Machine-learning estimates, not calculations

Formula, Symmetry, Case, Theory, Remark, Result
4H-SiC, -, Se substituting for C paired with Sn replacing a C atom, ML-HSE06, shallow levels aren't counted, thermodynamic charge transition level (+3/+2) from the valence band 0.04 eV
beta-Si3N4, -, nearest-neighbor pair of a C_i interstitial and Sn substituting for Si, surrogate HSE06, shallow levels aren't counted, thermodynamic charge transition level (+2/+1) from the valence band 1.01 eV
wurtzite AlN, -, substitutional Fe on the Al sublattice beside C in place of one N atom, surrogate HSE06, shallow levels aren't counted, transition level for +1/0 relative to the VBM 0.7 eV
alpha-Al2O3, R-3c, Be on Al's site next to Hf on Al's site, ML-HSE06, shallow levels aren't counted, -1/-2 charge-state transition energy above the VBM 7.75 eV
rutile TiO2, -, Nb on Ti's site next to W on Ti's site, ML-predicted HSE06, shallow levels aren't counted, transition level above valence band (+1/0) 3.21 eV
bixbyite In2O3, -, Te in place of one O atom next to a Ni_i interstitial, ML-HSE06, shallow levels aren't counted, transition level above valence band (+2/+1) 2.12 eV
monoclinic HfO2, -, "In replacing a Hf atom next to an extra, interstitial O atom", surrogate HSE06, shallow levels aren't counted, transition level for -1/-3 relative to the VBM 2.7 eV
bixbyite Sc2O3, -, interstitial vanadium atom adjacent to Ti incorporated on the Sc sublattice, ML-predicted DFT-HSE06, shallow levels aren't counted, transition level above valence band (+4/+3) 2.19 eV